Predictions of a model fitted to DFT (not calculations).

* ScBaSbO (P4/nmm), temperature: 300 K: ML-r²SCAN κ_lat without phonon-isotope scattering 4.5 W m⁻¹ K⁻¹